Crystal  Symmetry  Method  Result
tetragonal CaFr2Nb2Se7  I4/mmm, tetragonal  ML-HSE06  predicted E_gap with SO coupling 0.2 eV
monoclinic AsCs2Na  C2/c, monoclinic  ML-r2SCAN+rVV10 shifted to the HSE06 gap  c-axis refractive index at 589 nm 3.2
monoclinic BiO12Ta4  C2/c, monoclinic  ML-r2SCAN  Poisson's ratio 0.27
rhombohedral NaSc4Se6Sn2  R-3m, rhombohedral  ML-r2SCAN+rVV10  formation energy per atom including spin-orbit coupling -1.5 eV per atom